* strontium carbide SrC₂ (space group C2/m): ML-r2SCAN+rVV10 formation energy -0.14 eV/atom
* Cu₄O₂Be₅ (space group I4mm): ML-DFT-LDA formation energy -1.01 eV/atom
* Sr6Zn4Ni7Rh7 (space group Pc): ML-DFT (r2SCAN) formation energy -0.24 eV/atom
* ZnPtWO6 (space group Pmmn): ML-DFT (r2SCAN) formation energy -1.55 eV/atom
* ThSi2Ge2 (space group Pmma): ML-DFT (r2SCAN) formation energy -0.33 eV/atom
* molybdenum zirconium telluride MoZr₂Te₆ (space group C2/m): ML-r2SCAN+rVV10 formation energy -0.74 eV/atom
* CaTe₂Ga₂ (space group I4/mmm): ML-DFT (r2SCAN) formation energy -0.73 eV/atom
* Ca-V-In-Co compound CaV₃₂In₂Co₃ (space group I2₁2₁2₁): ML-DFT (r2SCAN) formation energy 0.01 eV/atom